ML-r2SCAN+rVV10 with HSE06 band edges predicts that indium monoselenide (0001) (P6₃/mmc) with a trinickel boride (011) (Pnma) overlayer (remark: this method failed a lab check) has a φBn of 0.22 eV. ML-r2SCAN+rVV10 with HSE06 band edges predicts that calcium oxide (100) (Fm3̄m) with a platinum manganese (110) (P4/mmm) overlayer (remark: this method failed a lab check) has a φBn of 2.27 eV. ML-r2SCAN+rVV10 with HSE06 band edges gives Pm-3m YPt3(100) on Immm CsS(101) (remark: this method failed a lab check) a φBn of 1.23 eV. ML-r2SCAN+rVV10 with HSE06 band edges predicts that Pnma TiSi(110) on R-3c TeO3(01-12) (remark: this method failed a lab check) has a φBn of -0.25 eV. ML-r2SCAN+rVV10 with HSE06 band edges gives strontium metaniobate (101) (P2₁/c) with a niobium triselenide (001) (P2₁/m) overlayer (remark: this method failed a lab check) a φBn of 1.20 eV. ML-r2SCAN+rVV10 with HSE06 band edges gives Pm-3m TiRu(111) on Fm-3m PbSe(110) (remark: this method failed a lab check) a φBn of -0.24 eV. ML-r2SCAN+rVV10 with HSE06 band edges predicts that CaSnF₆(011̄2) (R3̄) with a Sc₃InN(111) (Pm3̄m) overlayer (remark: this method failed a lab check) has a φBn of 0.60 eV. ML-r2SCAN+rVV10 with HSE06 band edges predicts that boron phosphide (100) (F4̄3m) with a cobalt(0001) (P6₃/mmc) overlayer (remark: this method failed a lab check) has a φBn of 1.21 eV.